Task: estimate the ML-RPBE result for the Pu4C2O(0001) surface (R-3m).
Answer: adsorption energy of S by RPBE -2.56 eV